amorphous 89Al₂O₃–11B₂O₃ (mol%)
functional: ML-DFT (r2SCAN)
remark: a learned potential made the glass
ε_s: 8.0

amorphous Hf61Si15Al14Zr10 oxide
functional: ML-DFT (r2SCAN)
remark: a learned potential made the glass
ε_s: 15.2

amorphous 89Ta₂O₅–11Na₂O (mol%)
functional: ML-DFT (r2SCAN)
remark: a learned potential made the glass
ε_s: 18.5

amorphous Zr82B18 oxynitride with 25% N
functional: ML-DFT (r2SCAN)
remark: a learned potential made the glass
ε_s: 23.6

amorphous 35.5La₂O₃–29.8Al₂O₃–34.7ZrO₂ (mol%)
functional: ML-DFT (r2SCAN)
remark: a learned potential made the glass
ε_s: 19.3

amorphous 59.5SiO₂–32.4GeO₂–8.1Al₂O₃ (mol%)
functional: ML-DFT (r2SCAN)
remark: a learned potential made the glass
ε_s: 4.70

amorphous 38.9Ta₂O₅–61.1GeO₂ (mol%)
functional: ML-DFT (r2SCAN)
remark: a learned potential made the glass
ε_s: 12.1

amorphous Si59Na41 oxide
functional: ML-DFT (r2SCAN)
remark: a learned potential made the glass
ε_s: 5.63

a-As₁₆Ge₁₈Sb₃Te₆₃
functional: ML-DFT (r2SCAN)
remark: a learned potential made the glass
ε_s: 25.6

amorphous Ta66Hf20Ge9Mo5 oxide
functional: ML-DFT (r2SCAN)
remark: a learned potential made the glass
ε_s: 16.7

amorphous Al31Zn29Ba27Si13 oxide
functional: ML-DFT (r2SCAN)
remark: a learned potential made the glass
ε_s: 10.7

amorphous As6Zn7Se87
functional: ML-DFT (r2SCAN)
remark: a learned potential made the glass
ε_s: 9.6